Estimates from a network trained on simulations for real and hypothetical materials (not simulated directly).

[ML-DFT-r2SCAN] orthorhombic IrNbSi (space group Pnma): bulk over shear modulus = 2.0
[ML-DFT-r2SCAN] orthorhombic Ru2SiO7 (space group C222_1): refractive index = 3.7
[ML-r2SCAN+U+rVV10 shifted to the HSE06 gap] triclinic BaNaRb2I6 (space group P-1): onset of direct absorption at 1 per μm = 2.3 eV
[ML-r2SCAN with HSE06 band edges] CoAsS (space group Pmn21), interstitial H (remark: further charges may be stable): transition level below conduction band (+1/0) = 0.1 eV
[ML-DFT-r2SCAN] orthorhombic Zn2CuY (space group Cmcm): sunlight absorbed by an opaque piece = 37 %
[ML-DFT-r2SCAN] orthorhombic Nb7TaGa8O32 (space group C222_1): Young's modulus = 189 GPa
[ML-DFT-r2SCAN] orthorhombic Pd2Ca3P3 (space group Cmcm): reflectance (650 nm) = 35 %
[ML-r2SCANh] tetragonal Pd6Sn3Ta6O25 (space group P4/mmm): predicted least direct gap = 1.3 eV
[ML-DFT-r2SCAN] Sr3Li6Ge2RuO12 (space group Cm): highest longitudinal phonon frequency at gamma = 821 cm-1
[ML-DFT-r2SCAN] SrMnS3 (space group P-1), at 300 K: median lifetime (heat carriers) = 2.9 ps
[ML-DFT-r2SCAN] tetragonal Sn2HgSc (space group P4/mmm): reflectance (650 nm) = 68 %
[ML-DFT-r2SCAN] Mg2VB5 (space group R-3m): magnetisation = 0.01 T
[ML-DFT-r2SCAN] trigonal Au3WPd3Zn2 (space group P3m1): density = 14 g/cm³
[ML-r2SCAN+rVV10] triclinic C9H8HgGe4O3 (space group P-1): electron density of states mass = 2.7 m_e
[ML-DFT-r2SCAN] rhombohedral TiCaO3 (space group R-3): refractive index = 2.1
[ML-DFT-r2SCAN] orthorhombic Fe3Co2Pd (space group Pmma): Young's modulus = 205 GPa
[ML-DFT-r2SCAN] tetragonal GaPt2Hf2Sb (space group I-42d): vibrational free energy (200 K) = 0 meV/atom
[ML-DFT-r2SCAN] Ni6Zn2B (space group Fm-3m): plasmonic quality −ε1/ε2 at 633 nm = 0.6
[ML-DFT-r2SCAN] hexagonal Fe12Ca2Si7 (space group P-6) (remark: probably metallic, and in good metals electrons carry most of the heat): minimum lattice thermal conductivity = 1.2 W/(m K)
[ML-DFT-r2SCAN] cubic AgNi4Mg (space group F-43m): interband ε2 (1.5 eV) = 24
[ML-r2SCAN+rVV10 shifted to the HSE06 gap] orthorhombic SrNaCs2Cl5 (space group Cmc2_1): Abbe number = 48
[ML-r2SCAN+rVV10 with HSE06 band edges] P4/nmm LaSF(001) on I-43m Ca4Al6O13(100): conduction offset (film less substrate) = -2.5 eV
[ML-DFT-r2SCAN] tetragonal Ru5Sc4F (space group P4/mmm): resistivity times mean free path along best axis = 7 ×10⁻¹⁶ Ω m²
[ML-r2SCAN with spin–orbit coupling] Ge9H11F3O2 (space group Pbcm): valence spin splitting = 0.0 meV